Estimates, from a fitted model

Columns: ML-estimated volume per atom [Å³]; ML-estimated Young's modulus [GPa]
TiGePtSe6 is 22.1, 56
NaNbRb2S4 is 29.8, 20.4
CsTe6Sb4 is 35.0, 38.5
LuN5O14 is 13.51, 26.0
Na2Te3S3O16 is 13.75, 52
Rb2Na3V3O10 is 15.99, 46.2
NdLu2BrO4 is 16.55, 114
RbB2PO6 is 12.03, 91